Surrogate-model predictions

D03 LaMg3(111) with a bcc Mo(110) overlayer
functional: ML-predicted r2SCAN+rVV10
ideal work of separation: 2.74 J m⁻²

Fd-3m LaMg2(100) on Pnma Cr3C2(001)
functional: ML-predicted r2SCAN+rVV10
ideal work of separation: 2.63 J m⁻²

cubic InSb(110) with an orthorhombic Au2O3(100) overlayer
functional: ML-predicted r2SCAN+rVV10
ideal work of separation: 3.01 J m⁻²

P63/mmc Ru2B3(10-12) on Fm-3m AgBr(100)
functional: ML-predicted r2SCAN+rVV10
remark: this method failed a lab check: work of separation
ideal work of separation: 1.49 J m⁻²

CsCl-type SmRh(110) with a L12 VIr3(100) overlayer
functional: ML-predicted r2SCAN+rVV10
ideal work of separation: 4.22 J m⁻²

cubic GaN(110) with a hexagonal NbSi2(10-11) overlayer
functional: ML-predicted r2SCAN+rVV10
remark: this method failed a lab check: work of separation
ideal work of separation: 2.52 J m⁻²

cubic LaPb3(100) with a tetragonal Co2B(101) overlayer
functional: ML-predicted r2SCAN+rVV10
ideal work of separation: 2.54 J m⁻²

cubic YSe(100) with a tetragonal NbP(101) overlayer
functional: ML-predicted r2SCAN+rVV10
ideal work of separation: 2.43 J m⁻²

cubic LaAlO3(110) with a tetragonal BAsO4(100) overlayer
functional: ML-predicted r2SCAN+rVV10
ideal work of separation: 0.9 J m⁻²

orthorhombic Ge2ON2(010) with an orthorhombic W2C(010) overlayer
functional: ML-predicted r2SCAN+rVV10
remark: this method failed a lab check: work of separation
ideal work of separation: 3.63 J m⁻²

Ir(111) on andalusite-type Al2SiO5(101)
functional: ML-predicted r2SCAN+rVV10
remark: this method failed a lab check: a work of adhesion's change between two substrates
ideal work of separation: 0.93 J m⁻²

cubic PbSe(111) with a hexagonal Sc5Si3(10-10) overlayer
functional: ML-predicted r2SCAN+rVV10
remark: this method failed a lab check: work of separation
ideal work of separation: 2.17 J m⁻²

trigonal MgBr2(0001) with a cubic SrMg(111) overlayer
functional: ML-predicted r2SCAN+rVV10
remark: this method failed a lab check: work of separation
ideal work of separation: 0.34 J m⁻²

Ag(001) on cubic perovskite-type KMgF3(110)
functional: ML-predicted r2SCAN+rVV10
remark: this method failed a lab check: a work of adhesion's change between two substrates
ideal work of separation: 0.46 J m⁻²

tetragonal NbTe4(110) with a hexagonal Pd2Si(10-10) overlayer
functional: ML-predicted r2SCAN+rVV10
ideal work of separation: 1.24 J m⁻²

P4/mmm TiAlN2(001) [rock salt (100)] on I-42m Cu2CdSiTe4(001)
functional: ML-predicted r2SCAN+rVV10
remark: this method failed a lab check: work of separation
ideal work of separation: 1.06 J m⁻²

cubic GaP(111)A with a L21 Co2FeAl(111) overlayer
functional: ML-predicted r2SCAN+rVV10
remark: this method failed a lab check: work of separation
ideal work of separation: 3.18 J m⁻²

cubic CoCr2O4(100) with a tetragonal Cu2ZnSnSe4(100) overlayer
functional: ML-predicted r2SCAN+rVV10
ideal work of separation: 1.3 J m⁻²

L10 NbIr(101) with a tetragonal Mo5Ge3(110) overlayer
functional: ML-predicted r2SCAN+rVV10
ideal work of separation: 4.25 J m⁻²

P43212 Cu2S(102) on I4/mmm Ba2ZnN2(101)
functional: ML-predicted r2SCAN+rVV10
ideal work of separation: 0.75 J m⁻²

P21/c Pt5Se4(001) on P-4m2 InGaSb2(100) [zincblende (110)]
functional: ML-predicted r2SCAN+rVV10
remark: this method failed a lab check: work of separation
ideal work of separation: 1.01 J m⁻²

tetragonal TeO2(100) with a tetragonal Y2BiO2(101) overlayer
functional: ML-predicted r2SCAN+rVV10
remark: this method failed a lab check: work of separation
ideal work of separation: 1.4 J m⁻²

Pnma ZrGe(010) on P6/mmm SrPd5(10-10)
functional: ML-predicted r2SCAN+rVV10
ideal work of separation: 3.85 J m⁻²

perovskite CaSnO3(010) with a rhombohedral Al2O3(11-23) overlayer
functional: ML-predicted r2SCAN+rVV10
ideal work of separation: 1.84 J m⁻²

tetragonal ZrH2(112) with a β′-NbRu(101) overlayer
functional: ML-predicted r2SCAN+rVV10
ideal work of separation: 2.93 J m⁻²

Fm-3m Cu(111) on R-3 CrGeTe3(0001)
functional: ML-predicted r2SCAN+rVV10
remark: this method failed a lab check: work of separation
ideal work of separation: 0.94 J m⁻²

Mg(0001) on B-terminated aluminium diboride-type HfB2(0001)
functional: ML-predicted r2SCAN+rVV10
remark: this method has passed no lab check, and failed one on pairs that react
ideal work of separation: 3.73 J m⁻²

fcc Al(100) with a cubic SrPd2(111) overlayer
functional: ML-predicted r2SCAN+rVV10
ideal work of separation: 2.29 J m⁻²

cubic TiIr3(110) with a hexagonal Ta2AlC(0001) overlayer
functional: ML-predicted r2SCAN+rVV10
ideal work of separation: 6.53 J m⁻²

P4/nmm CuMnAs(001) on R-3m Ba3V2O8(01-12)
functional: ML-predicted r2SCAN+rVV10
remark: this method failed a lab check: work of separation
ideal work of separation: 0.84 J m⁻²

Fd-3m Gd2Ti2O7(100) on P4/mbm RbAlF4(001)
functional: ML-predicted r2SCAN+rVV10
ideal work of separation: 0.46 J m⁻²

cubic SrO(100) with an orthorhombic Pt3Ge2(101) overlayer
functional: ML-predicted r2SCAN+rVV10
remark: this method failed a lab check: work of separation
ideal work of separation: 1.08 J m⁻²